Formula	Space group	Theory	Limiting efficiency of a 0.5-micrometre-thick solar cell based on the direct absorption spectrum [%]
NaCoF₄	Cmmm	ML-r2SCAN+U shifted to the HSE06 gap	0.0
RbTiMo₂O₇	P2₁/c	ML-r2SCAN+U shifted to the HSE06 gap	25.5
AlTl2Te2H3	P31m	ML-r2SCAN shifted to the HSE06 gap + SOC	15.1
Li₄ScSn₃Bi₃Se₁₄	P2	ML-r2SCAN+rVV10 shifted to the HSE06 gap	18.7
Ti₂O(PO₄)₂	C2/m	ML-r2SCAN shifted to the HSE06 gap	0.1
Li₃Sc₂VO₆	P1̄	ML-r2SCAN+U shifted to the HSE06 gap	1.0
AlGaGe₂Te₅	P42₁2	ML-r2SCAN+rVV10 shifted to the HSE06 gap	23.8
Na₃ClBr₂	Immm	ML-r2SCAN+rVV10 shifted to the HSE06 gap	0.1